Formula; Theory; Remark; ⟨CN⟩
a-Si61Ti14Sn25; ML-r²SCAN+rVV10; a learned potential made the glass; 6.5